Surrogate-model predictions

surrogate r²SCAN+rVV10 run on orthorhombic Pd3Te2(010)/CuAu-type NbIr(110) stack finished: work of separation W_sep = 3.2 J/m²
surrogate r²SCAN+rVV10 run on tetragonal Ba2Nb5O9(001)/rock-salt NiO(100) stack (remark: this method failed a lab check: work of separation) finished: work of separation W_sep = 2.3 J/m²
surrogate r²SCAN+rVV10 run on Pnma MoGe2(101) on P42/mnm TiO2(110) (remark: this method failed a lab check: work of separation) finished: work of separation W_sep = 1 J/m²
surrogate r²SCAN+rVV10 run on monoclinic CuAl(001)/tetragonal Sn(110) stack finished: work of separation W_sep = 1.9 J/m²